# Properties predicted by machine learning for real and hypothetical materials

At the ML-r²SCAN level, O4SeSr2 (space group I4_1/acd, No. 142) shows a mean linear thermal expansion at 300 K of 17 ppm/K.
At the ML-r2SCAN, quasi-harmonic to first order level, Pd2B (space group Pnnm) shows a mean linear thermal expansion at 300 K by r2SCAN of 9 10⁻⁶/K.
At the ML-r2SCAN, quasi-harmonic to first order level, La3Fe8B6 (space group Fmmm) shows a mean linear thermal expansion at 300 K by r2SCAN of 9 10⁻⁶/K.
At the ML-r2SCAN, quasi-harmonic to first order level, AgO4STl (space group P6_3, No. 173) shows a mean linear thermal expansion at 300 K by r2SCAN of 20 10⁻⁶/K.
At the ML-r²SCAN level, Ge4O9Sr (space group P321, No. 150) shows a mean linear thermal expansion at 300 K of 6 ppm/K.
According to ML-r²SCAN, tantalum manganese aluminum carbide (Ta6MnAlC4) (space group R3m, No. 160) has a mean linear thermal expansion at 300 K of 6 ppm/K.
At the ML-r²SCAN level, cerium plutonium sulfide (CePu3S2) (space group R-3m, No. 166) shows a mean linear thermal expansion at 300 K of 12 ppm/K.
According to ML-r2SCAN, quasi-harmonic to first order, iridium(VI) oxide (space group Im-3, No. 204) has a mean linear thermal expansion at 300 K by r2SCAN of 7 10⁻⁶/K.
At the ML-r²SCAN level, C8H4N16O2 (space group P2_1/c, No. 14) shows a mean linear thermal expansion at 300 K of 21 ppm/K.
According to ML-r2SCAN, quasi-harmonic to first order, the Ca-La-Zn compound CaLaZn (space group R3m, No. 160) has a mean linear thermal expansion at 300 K by r2SCAN of 16 10⁻⁶/K.
At the ML-r2SCAN+rVV10 level, Ti8In4SbPt2 (space group Cmmm) shows a mean linear thermal expansion at 300 K of 10 ppm/K.
According to ML-r2SCAN+rVV10, AsGa2Sb (space group P-4m2, No. 115) has a mean linear thermal expansion at 300 K of 7 ppm/K.